Formula & Symmetry & Method & Absorption threshold for vertical transitions at α = 1 μm⁻¹ [eV] \\
\hline
Ti$_{4}$Ho$_{2}$O$_{11}$ & C2/m & ML-r2SCAN shifted to the HSE06 gap & 4.9 \\
Cs$_{2}$GeTe$_{2}$S & C2/m & ML-r2SCAN shifted to the HSE06 gap & 2.5 \\
Ba$_{2}$K$_{2}$O$_{3}$ & C2/m & ML-r2SCAN shifted to the HSE06 gap & 2.9 \\
Mg$_{2}$AgCs$_{3}$Cl$_{8}$ & P$\bar{3}$m1 & ML-r2SCAN+rVV10 shifted to the HSE06 gap & 5.9 \\
BeRb$_{2}$Po$_{2}$ & Ibam & ML-r2SCAN shifted to the HSE06 gap + SOC & 1.9 \\
YCoO$_{3}$ & R$\bar{3}$c & ML-r2SCAN+U shifted to the HSE06 gap & 3.3 \\
PdFr$_{2}$F$_{4}$ & P4/mmm & ML-r2SCAN shifted to the HSE06 gap & 5.8 \\
C8H20I4Cl2O2Pb & C2/c & ML-r2SCAN+rVV10 shifted to the HSE06 gap & 3.3 \\
Zr$_{8}$ZnPb$_{7}$O$_{24}$ & P1 & ML-r2SCAN shifted to the HSE06 gap & 4.1 \\
Lu$_{4}$ZnSrO$_{8}$ & R3m & ML-r2SCAN shifted to the HSE06 gap & 4.6 \\
LiDySe$_{2}$ & I4$_{1}$md & ML-r2SCAN shifted to the HSE06 gap & 3.2 \\
HgAsCl & C2/m & ML-r2SCAN+rVV10 shifted to the HSE06 gap & 1.7 \\
Na10H4Cl4N2O2 & C2/c & ML-r2SCAN+rVV10 shifted to the HSE06 gap & 4.0 \\
C$_{18}$H$_{14}$AgBr$_{2}$PS & P$\bar{1}$ & ML-r2SCAN+rVV10 shifted to the HSE06 gap & 3.6 \\
PuCaBr$_{6}$ & R$\bar{3}$ & ML-r2SCAN+rVV10 shifted to the HSE06 gap & 2.1 \\
Te16H14ClNO & P21 & ML-r2SCAN+rVV10 shifted to the HSE06 gap & 1.6 \\
C$_{12}$H$_{8}$CdI$_{2}$N$_{2}$ & C2/c & ML-r2SCAN+rVV10 shifted to the HSE06 gap & 3.0 \\
Cu$_{2}$Zn$_{2}$Ba$_{3}$P$_{4}$ & P$\bar{1}$ & ML-r2SCAN shifted to the HSE06 gap & 1.2 \\
Cu$_{2}$SrTe$_{3}$ & P4$_{1}$2$_{1}$2 & ML-r2SCAN shifted to the HSE06 gap & 1.2 \\
C$_{7}$H$_{5}$NdO$_{7}$S & P3m1 & ML-r2SCAN+rVV10 shifted to the HSE06 gap & 4.4 \\
Na$_{2}$IrO$_{6}$H$_{6}$ & P$\bar{1}$ & ML-r2SCAN+rVV10 shifted to the HSE06 gap & 2.2 \\
Pb$_{3}$SnTl$_{3}$Y$_{3}$Br$_{2}$Cl$_{18}$ & C2/c & ML-r2SCAN shifted to the HSE06 gap + SOC & 3.7 \\
Ba$_{5}$SiO$_{4}$Cl$_{6}$ & C2/c & ML-r2SCAN+rVV10 shifted to the HSE06 gap & 6.6 \\
HgAs2S4 & P1 & ML-r2SCAN+rVV10 shifted to the HSE06 gap & 2.4 \\
BiHgBa$_{3}$Sb$_{3}$Se$_{10}$ & P$\bar{1}$ & ML-r2SCAN shifted to the HSE06 gap & 1.8 \\
IrPtRbN$_{6}$ & P2$_{1}$2$_{1}$2$_{1}$ & ML-r2SCAN shifted to the HSE06 gap & 2.1 \\
OS & Fddd & ML-r2SCAN+rVV10 shifted to the HSE06 gap & 3.5 \\
BaTe$_{3}$O$_{8}$ & P4$_{2}$/m & ML-r2SCAN shifted to the HSE06 gap & 4.0 \\
Te10H9NO4 & P-1 & ML-r2SCAN+rVV10 shifted to the HSE06 gap & 1.5 \\
scheelite-type ErLiF$_{4}$ & - & ML-r2SCAN shifted to the HSE06 gap & 9.8 \\
CdAl$_{4}$MgSe$_{8}$ & P$\bar{4}$m2 & ML-r2SCAN+rVV10 shifted to the HSE06 gap & 3.0 \\
CeCaO$_{3}$ & R3 & ML-r2SCAN shifted to the HSE06 gap & 4.4 \\